Estimated by a model fitted to DFT

Within ML-hybrid DFT (HSE06), a nearest-neighbor Be(In)–C(O) pair in bixbyite In₂O₃ is found to have a complex binding energy (> 0 is attractive) for Be(In)⁻ + C(O)⁴⁺ -> (Be(In)-C(O))³⁺ of 3.05 eV.
Within ML-estimated hybrid DFT (HSE06), a nearest-neighbor Sb(Si)–Naᵢ pair in low quartz (SiO₂) is found to have a complex binding energy (> 0 is attractive) for Fermi level at the conduction band minimum of 1.06 eV.